Pt4Sc6Y4Ba6S25 [#63] by ML-r2SCAN -> energy of formation -2.02 eV/atom
Pd [#225], Sb as a dilute alloying solute by ML-r2SCAN -> heat of solution from its element -1.73 eV
Co-Rh-Ir compound Co2Rh4Ir3 [#12] by ML-r2SCAN -> plasma frequency 4.04 eV
magnesium carbide (Mg2C3) [#12], (010) facet by ML-r2SCAN -> ionization energy 4.15 eV
non-crystalline Mg56Y36W8 (at.%) by ML-r2SCAN (remark: a learned potential made the glass; the modulus is about 15% above a fully relaxed glass's) -> Young's modulus 43.7 GPa
Sb4S5Cl2 [#62] by ML-r2SCAN+rVV10 -> hole mass 1.50 m_e
gallium aluminum nitride (GaAl3N4) [#215], Ga-site Ru by ML-HSE06 (remark: further charges may be stable) -> transition level above valence band (+1/0) 2.47 eV
zirconium vanadium oxide (ZrV2O6) [#8], temperature: 300 K by ML-r2SCAN+U -> isotopically pure lattice thermal conductivity 5.6 W/(m K)
stack of two CuC6N6H4O2 monolayers by ML-r2SCAN+rVV10 (remark: this method failed a lab check) -> work of separation 0.263 J/m²
strontium thallium aluminum telluride (SrTlAlTe4) [#125], (100) facet by ML-RPBE -> adsorption energy of CO by RPBE -0.16 eV
magnesium nickel platinum oxide (Mg3NiPtO6) [#167] by ML-r2SCAN+U -> bulk modulus 162 GPa
holmium scandium sulfide (Ho3ScS6) [#160] by ML-r2SCAN+rVV10 -> mean lattice thermal conductivity with one isotope of each element at 300 K by the Boltzmann equation in r2SCAN 4.2 W/(m K)
Sc-Cu compound ScCu [#199] by ML-r2SCAN -> shear modulus 24.0 GPa
magnesium scandium aluminum oxide (MgSc4Al6O16) [#5], (201) facet by ML-r2SCAN -> adsorption energy of F by r2SCAN -0.03 eV
Cu with Bi in solid solution (400 K) by ML-r2SCAN -> free energy of segregation to grain boundaries -1.05 eV
Mn3Rh [Cmcm], (010) surface by ML-r2SCAN -> surface energy 1.85 J/m2
chromium cobalt silver fluoride (Cr3Co3Ag2F19) [#14] by ML-r2SCAN+U (remark: without LO-TO splitting) -> top optical phonon 630 cm-1
F-43m zinc sulfide (100) on R-3m YbOF(0001) by ML-r2SCAN+rVV10 with HSE06 band edges -> valence offset (film less substrate) 1.39 eV
AlAsSb (68.75% Sb)/indium phosphide heterojunction grown on InP(110) by ML-HSE06 + SOC (remark: this method failed a lab check) -> hole barrier from the first layer into the second 0.69 eV
P-3m1 tin diselenide (0001) deposited on P63/mmc tungsten diselenide (0001), lattice match 2 by ML-r2SCAN+rVV10 (remark: this method failed a lab check) -> work of separation 0.28 J/m²
P-3m1 Ho2O2Se(01-11) on Ima2 Ca2Al2O5(010) by ML-r2SCAN+rVV10 with HSE06 band edges (remark: 4f levels left out) -> valence offset (film less substrate) 1.91 eV
titanium tin oxide (TiSnO4) [#65] by ML-r2SCAN -> static permittivity 46.6
a-Si0.5Ta0.5O1.93N0.21/gallium nitride by ML-r2SCAN with hybrid band edges (remark: a learned potential made the glass; this method failed a lab check) -> electron barrier 1.71 eV
platinum(111)/single-layer MoSi2N4 contact by ML-r2SCAN+rVV10 with HSE06 band edges (remark: this method failed a lab check) -> electron barrier 1.39 eV